ML estimates for materials that may not exist.

| Crystal | Symmetry | Functional | Result |
|---|---|---|---|
| CdInCrS4(0 1 1) | Imma, no. 74 | ML-r2SCAN+rVV10 | surface energy per unit area 0.8 J m⁻² |
| BaSc2As2O | P4/mmm, no. 123 | ML-r²SCAN | incompressibility 77 GPa |
| Y in Co at 600 K | - | ML-r²SCAN | grain boundary segregation free energy -1.5 eV |
| Na3Sb2(GaO3)3 | Amm2, no. 38 | ML-r²SCAN | electronic contribution to the dielectric constant 3.4 |
| ScCoB | Pnma, no. 62 | ML-r²SCAN | formation energy per atom -0.5 eV atom⁻¹ |
| SmIrGe | I4/mmm | ML-r²SCAN | formation energy per atom -0.9 eV atom⁻¹ |
| Ba2HgO4 | I4/mmm, no. 139 | ML-r²SCAN | incompressibility 83 GPa |
| Ca2HfZrIn4O12 | R3m, no. 160 | ML-r²SCAN | formation energy per atom -2.7 eV atom⁻¹ |